Machine-learning estimates, not calculations

| Formula | Functional | Remark | Work of separation [J/m²] |
|---|---|---|---|
| tetragonal Sr2TiO4 (001) covered by tetragonal BaTiO3 (100) | surrogate r²SCAN+rVV10 | - | 2.98 |
| CuZn (110)–Y2Si2O7 (111) interface | surrogate r²SCAN+rVV10 | this method failed a lab check: a work of adhesion's change between two substrates | 0.76 |
| cubic C (111) covered by cubic Ta (110) | surrogate r²SCAN+rVV10 | this method failed a lab check: work of separation | 6.13 |
| Pm-3m YPd3(111) on P63/mmc K3Sb(0001) | surrogate r²SCAN+rVV10 | this method failed a lab check: work of separation | 1.15 |
| orthorhombic Fe3Al2Si4 (001) covered by hexagonal Zn (0001) | surrogate r²SCAN+rVV10 | - | 2.33 |
| I41md NbP(103) on Immm LiC(101) | surrogate r²SCAN+rVV10 | this method failed a lab check: work of separation | 0.78 |
| cubic TbZn (100) covered by cubic ScRh3 (100) | surrogate r²SCAN+rVV10 | - | 4.57 |
| cubic TlCl (110) covered by trigonal SiTe2 (0001) | surrogate r²SCAN+rVV10 | this method failed a lab check: work of separation | 0.3 |